Machine-learning estimates for real and hypothetical materials:

With ML-r2SCAN meta-GGA, we obtain for Pt3Cu8 (space group C2/m) a daylight through a 10 nm film of 25.0 %.
With ML-r2SCAN meta-GGA, we obtain for VAl2TiSc6Sb4P2 (space group P3m1) a permittivity at 633 nm (ε2) of 16.4.
With ML-r2SCAN+U, we obtain for FeGaF3 (space group Imma) a lead of parallel spins over the best other order of -13 meV per magnetic atom.
With ML-r2SCAN meta-GGA, we obtain for TiV3SiN (space group P-3m1) a resistivity times mean free path of 16.6 ×10⁻¹⁶ Ω m².
Calculations on Yb3Zn3I8Br4 (space group P2/m) with ML-r2SCAN+rVV10 shifted to the HSE06 gap yield a refractive index at 589 nm (along c) of 2.02.
Calculations on GaCoBi2O6 (space group R3) with ML-r2SCAN+U yield a longitudinal sound speed of 4.83 km/s.
Calculations on Ba3Se2S (space group Immm) with ML-r2SCAN+rVV10 yield a cohesive energy with spin-orbit coupling of 4.90 eV/atom.
Calculations on Y4Mg7In3Pd2 (space group Pm) with ML-r2SCAN meta-GGA yield a states at Fermi level of 0.476 per eV per atom.